# Predictions of a model fitted to DFT for known or invented materials (not calculations)

Calculations on Ac(100) [Fm3̄m] deposited on AlP(110) [F4̄3m] with ML-r²SCAN+rVV10 with HSE06 band edges (remark: this method failed a lab check) yield a Schottky barrier Φn of 0.57 eV.

Calculations on Pm-3m LaPd3(110) on Fm-3m RbF(100) with ML-r²SCAN+rVV10 with HSE06 band edges (remark: this method failed a lab check) yield a Schottky barrier Φn of 0.99 eV.

Calculations on La₁₀Si₈O₃(101̄0) [P6/mmm] deposited on Bi₂Te₃(0001) [R3̄m] with ML-r²SCAN+rVV10 with HSE06 band edges (remark: this method failed a lab check) yield a Schottky barrier Φn of -0.66 eV.

Calculations on TaB(010) [Cmcm] deposited on In₂O₃(110) [Ia3̄] with ML-r²SCAN+rVV10 with HSE06 band edges (remark: this method failed a lab check) yield a Schottky barrier Φn of -0.47 eV.

With ML-r²SCAN+rVV10 with HSE06 band edges, we obtain for TaMoN(001) [P4/nmm] deposited on La₂O₂Te(101) [I4/mmm] (remark: this method failed a lab check) a Schottky barrier Φn of 0.92 eV.

With ML-r²SCAN+rVV10 with HSE06 band edges, we obtain for PrCd(100) [Pm3̄m] deposited on Gd₃NbO₇(010) [Cmcm] (remark: this method failed a lab check; 4f levels left out) a Schottky barrier Φn of 0.50 eV.

Calculations on Pnma NiSi(001) on Fm-3m BaF2(110) with ML-r²SCAN+rVV10 with HSE06 band edges (remark: this method failed a lab check) yield a Schottky barrier Φn of 2.40 eV.

Calculations on Zr₂Ni(101) [I4/mcm] deposited on Tl₂BeF₄(001) [Pnma] with ML-r²SCAN+rVV10 with HSE06 band edges (remark: this method failed a lab check) yield a Schottky barrier Φn of 1.51 eV.